Properties predicted by machine learning (not first-principles results).

AlSm2Si6N11 [#100], (110) facet | ML-r²SCAN | surface energy: 2.20 J/m2
BeSeO4 (beryllium selenate) [#82] | ML-r2SCAN+rVV10, quasi-harmonic to first order | mean linear thermal expansion at 300 K by r2SCAN: 11.8 10⁻⁶/K
Ge(110) contacted by BeCu | ML-r²SCAN | interface energy: 1.20 J/m²
C5H7MgCl2NO2 [#19] | ML-HSE06 | predicted band gap: 5.84 eV